Values estimated by a neural network for possibly hypothetical materials (not calculations):

CsNiMnF6 (space group C2) was studied in ML-r2SCAN+U, where its conduction-band effective mass equals 16 mₑ.
Hg2TeI2 (space group P2_12_12_1) was studied in ML-r2SCAN+rVV10, where its conduction-band effective mass equals 0.3 mₑ.
LaGeTe3 (space group P21/c) was studied in ML-r2SCAN+rVV10, where its conduction-band effective mass equals 0.7 mₑ.
CsKMn2Tl2Br8 (space group C2/m) was studied in ML-r2SCAN+U+rVV10, where its conduction-band effective mass equals 2.2 mₑ.
Fe2Se3S (space group P2_1) was studied in ML-DFT (r2SCAN), where its conduction-band effective mass equals 1.2 mₑ.
MgAl4Hg2I14 (space group P1) was studied in ML-r2SCAN+rVV10, where its conduction-band effective mass equals 1.4 mₑ.
Sr3In2Cl8 (space group C2/m) was studied in ML-r2SCAN+rVV10, where its conduction-band effective mass equals 1.0 mₑ.
Within ML-DFT (r2SCAN), KNa2P6 (space group P4cc) is found to have a conduction-band effective mass of 1.1 mₑ.
Mg2ScCr3S8 (space group R-3m) was studied in ML-DFT (r2SCAN), where its conduction-band effective mass equals 1.1 mₑ.
Ba2RaFe2O6 (space group I4/mmm) was studied in ML-r2SCAN+U, where its conduction-band effective mass equals 1.0 mₑ.
Within ML-DFT (r2SCAN), ScTaO4 (space group P2/c) is found to have a conduction-band effective mass of 2.2 mₑ.
K4Mg3NiP4O16 (space group Cmce) was studied in ML-DFT (r2SCAN), where its conduction-band effective mass equals 27 mₑ.
K3Rb15Na2I20 (space group C2/c) was studied in ML-r2SCAN+rVV10, where its conduction-band effective mass equals 0.4 mₑ.
Within ML-r2SCAN+rVV10, Tl2InI3 (space group Immm) is found to have a conduction-band effective mass of 0.3 mₑ.
Within ML-r2SCAN+rVV10, Be3In2ICl4 (space group Cmcm) is found to have a conduction-band effective mass of 0.5 mₑ.
Li2BaHfF8 (space group Fmm2) was studied in ML-DFT (r2SCAN), where its conduction-band effective mass equals 5 mₑ.